Machine-learning estimates, not calculations

Q: What does surrogate r2SCAN+rVV10 give for tetragonal hafnium oxide (001) deposited on ε-ZnO₂H₂(101)?
A: The separation work is 0.98 J/m².

Q: What does surrogate r2SCAN+rVV10 give for hexagonal scandium monotelluride (101̄0) deposited on hexagonal niobium disilicide (101̄1)?
A: The separation work is 1.11 J/m².

Q: What does surrogate r2SCAN+rVV10 give for F-43m GaAs(100) on Pbca PdS2(001)?
A: The separation work is 0.52 J/m².

Q: What does surrogate r2SCAN+rVV10 give for β-W(110) deposited on monoclinic barium bismuthate (101̄) (remark: this method failed a lab check: work of separation)?
A: The separation work is 3.7 J/m².

Q: What does surrogate r2SCAN+rVV10 give for tetragonal pentamolybdenum trisilicide (101) deposited on CsCl-type YbIn(111)?
A: The separation work is 2.78 J/m².

Q: What does surrogate r2SCAN+rVV10 give for tetragonal molybdenum disilicide (101) deposited on rhombohedral potassium lanthanum sulfide (101̄1) (remark: this method failed a lab check: work of separation)?
A: The separation work is 0.9 J/m².

Q: What does surrogate r2SCAN+rVV10 give for Fd-3m Mg2GeO4(110) on F-43m TiCoSb(110)?
A: The separation work is 2.32 J/m².

Task: estimate the surrogate r2SCAN+rVV10 result for bcc lithium(100) deposited on fcc aluminum(111).
Answer: separation work 1.29 J/m²

Task: estimate the surrogate r2SCAN+rVV10 result for cubic dysprosium dihydride (110) deposited on cubic yttrium dititanate (110) (remark: this method failed a lab check: work of separation).
Answer: separation work 1.44 J/m²

Task: estimate the surrogate r2SCAN+rVV10 result for orthorhombic scandium monosilicide (010) deposited on cubic copper niobium selenide (110) (remark: this method failed a lab check: work of separation).
Answer: separation work 1.26 J/m²

Task: estimate the surrogate r2SCAN+rVV10 result for tetragonal titanium aluminide (110) deposited on orthorhombic calcium chloride (100) (remark: this method failed a lab check: work of separation).
Answer: separation work 0.58 J/m²

Q: What does surrogate r2SCAN+rVV10 give for fcc cobalt(100) deposited on antifluorite dirhodium phosphide (100)?
A: The separation work is 4.42 J/m².

Q: What does surrogate r2SCAN+rVV10 give for cubic rubidium hexachlorotellurate (110) deposited on tetragonal manganese(II) fluoride (110)?
A: The separation work is 0.38 J/m².

Task: estimate the surrogate r2SCAN+rVV10 result for Pnna BiNbO4(100) on P42/mnm MnF2(101).
Answer: separation work 1.01 J/m²

Q: What does surrogate r2SCAN+rVV10 give for Fm-3m LaSb(100) on C2/m Zn2V2O7(021) (remark: this method failed a lab check: work of separation)?
A: The separation work is 1.03 J/m².

Q: What does surrogate r2SCAN+rVV10 give for hexagonal tungsten carbide (101̄0) deposited on cubic SrMg(111)?
A: The separation work is 2.55 J/m².